Machine-learned estimates follow: all values approximate what the named method would give, and none is a calculation or measurement. Some random noise has been added.

The table lists the estimated hybrid DFT (HSE06) binding energy (positive if they attract) (between neutral defects) for a substitutional nickel dopant paired with a substitutional fluorine dopant (Ni_Ge–F_Ge) in Ge as 1.04 eV.
For the binding energy (positive if they attract) (between neutral defects) for La-site Ni neighboring an Al vacancy (NiLa–VAl) in rhombohedral lanthanum aluminium oxide, the estimated hybrid DFT (HSE06) value is -0.2 eV.
The predicted segregation energy (negative when the best interface site is more stable than a site inside the semiconductor) for the TiGe₂ (C54)/Si (111) interface with a single In atom replacing Si (remark: an idealized interface), using estimated DFT (r2SCAN), is about -1.3 eV.
The estimated hybrid DFT (HSE06) value of the pairing energy (positive means attraction) for neutral defects for the Fe_Zn-Ag_i complex in ZnSe is 1.50 eV.
The capture energy (drop in energy on adding one neutral interstitial to the neutral cluster) obtained with estimated hybrid DFT (HSE06) for interstitial Mn attached to a monovacancy with one Zn substituted in its first shell in diamond cubic Si (Fd-3m, No. 227) is about 2.4 eV.
For the Re$_{Ge}$-Nb$_{i}$ complex in α-germanium, estimated hybrid DFT (HSE06) gives the E$_{bind}$ for neutral pair from neutral constituents (positive means attraction) as about 2.55 eV.
For the pair binding energy for neutral pair from neutral constituents (> 0 is attractive) of the Au_Si–Ca_Si complex in silicon, estimated hybrid DFT (HSE06) yields 1.5 eV.
The estimated r2SCAN+rVV10 result for the work of separation after relaxation of the Cu (111)/Hf-terminated HfB₂ (0001) interface with P impurities at 1.2e15 cm⁻² (remark: this method has passed no lab check, and failed one on pairs that react) is about 2.0 J m⁻².
In the estimated r2SCAN+rVV10 description of ThO₂ (111) covered first with 9.2 S atoms per square nanometre and then with Rh (111) (remark: this method failed a lab check: a work of adhesion's change between two substrates), the relaxed separation work (lower of the values for leaving the impurity on the film or on the substrate) is 0.48 J m⁻².
For reference, the estimated DFT (r2SCAN) relaxed separation work for RuAl (110) in contact with Y-terminated YB₂ (112̄1) across an interface containing S at 0.17 monolayer coverage (remark: not checked against measurements) is 1.4 J m⁻².
Estimated r2SCAN+rVV10 | the Sn (100)/CoSi₂ (110) stack with 13.4 atoms of S per square nanometre between the layers (remark: this method has passed no lab check, and failed one on pairs that react) | film-substrate work of separation (including relaxation, with the impurity remaining on the surface where it is more stable) | about 1.23 J m⁻²
Turning to Ag (001) deposited over 6.9 atoms of Mg per square nanometre on TaSi₂ (112̄1) (remark: this method has passed no lab check, and failed one on pairs that react), the estimated r2SCAN+rVV10 relaxed interfacial work of separation amounts to 2.18 J m⁻².
This section concerns an interstitial Li atom at the junction of HfNi₂Si₂ and Si (100) (remark: an idealized interface), whose dopant segregation energy in estimated DFT (r2SCAN) is -1.1 eV.
Applied to a Se substitutional on N complexed with a vanadium substitutional on Al in wurtzite aluminum nitride (No. 186), estimated hybrid DFT (HSE06) gives the pair binding energy (energy cost of separating the pair) for neutral pair from neutral constituents as -0.08 eV.
The estimated DFT (r2SCAN) segregation energy for the P-on-Si substitution where Li meets SiGe (110) (remark: an idealized interface) is -1.5 eV.
